A fitted model's guesses for possibly hypothetical materials (not simulated directly):

| compound | symmetry | functional | result |
|---|---|---|---|
| Au2NaRb3P2(010) | Pm | ML-r2SCAN+rVV10 | ionization potential 2.00 eV |
| Ag2Sr10Te9O3 | C2/m | ML-r2SCAN | energy of formation -1.93 eV per atom |